Properties predicted by machine learning for known or invented materials (not simulated directly)

WIr3/H-terminated diamond(110) interface / ML-r²SCAN with HSE06 band edges (remark: this method failed a lab check) / electron barrier 4.90 eV
K(110) on top of VSi-terminated A15-type V3Si(001) / ML-r²SCAN+rVV10 (remark: this method failed a lab check) / work of separation 1.09 J/m²
KCdBi intermetallic (P4/nmm) / ML-r²SCAN+rVV10 / energy of formation -0.40 eV/atom
crystalline NbTiC2 on amorphous SiO2 / ML-r2SCAN meta-GGA (remark: a learned potential made the glass; this method failed a lab check) / effective work function 4.04 eV
caesium zirconate (Cs2ZrO3) (P21/c) / ML-r2SCAN meta-GGA / mean electron mass 0.52 m_e
SrNi2S3 (strontium nickel sulfide) (P41212) / ML-HSE06 hybrid DFT / estimated band gap 2.05 eV
Au3Cu on Ge(111) / ML-r²SCAN with HSE06 band edges (remark: this method failed a lab check) / electron barrier 0.69 eV
non-crystalline Mg0.44Si0.41Sr0.15O1.41 / an ML model of a learned potential / density 3.03 g/cm³
amorphous Sn57Ga36In7 oxide / ML-r2SCAN meta-GGA (remark: a learned potential made the glass) / static dielectric constant 13.8
FeZrSbO6 (P-4b2), at 300 K / ML-r²SCAN+U / isotopically pure lattice thermal conductivity 10.8 W/(m K)
KNaTi6S12 (potassium sodium titanium sulfide) (P3m1), (01-11) face / ML-r2SCAN meta-GGA / work function 4.76 eV
non-crystalline Se0.57Ge0.37In0.06 / ML-r²SCAN with HSE06's shift (remark: a learned potential made the glass; this method failed a lab check) / estimated Tauc gap 1.16 eV
RhPd2Bi intermetallic (Pmma) / ML-r²SCAN+rVV10 / bulk modulus 166 GPa
barium triselenide (BaSe3) (P-421m), Sb substitutional on Se / ML-HSE06 hybrid DFT (remark: further charges may be stable) / transition level above valence band (+1/0) 0.53 eV
Ra2LaNi2TaO8 (P4/mmm) / ML-r2SCAN meta-GGA / mean electron mass 0.77 m_e
Ga0.1875In0.8125As/In0.25Al0.6875Ga0.0625As interface, strained to GaSb (001) / ML-HSE06+SOC (remark: this method failed a lab check) / hole barrier from the first layer into the second 0.14 eV